# Surrogate-model predictions

formula	space group	theory	states at Fermi level [per eV per atom]
tetragonal zirconium titanium molybdenum nitride (Zr<sub>3</sub>Ti<sub>3</sub>Mo<sub>2</sub>N<sub>8</sub>)	P4/mmm, #123	ML-r2SCAN	0.401